# Approximate values from a learned model

| Formula | Method | Remark | Static dielectric constant |
|---|---|---|---|
| melt-quenched amorphous Si$_{0.68}$Bi$_{0.32}$O$_{1.84}$ | ML-r2SCAN | a learned potential made the glass | 8 |
| melt-quenched amorphous silicon calcium boron oxynitride (Si$_{0.55}$Ca$_{0.34}$B$_{0.11}$O$_{1.42}$N$_{0.123}$) | ML-r2SCAN | a learned potential made the glass | 7.5 |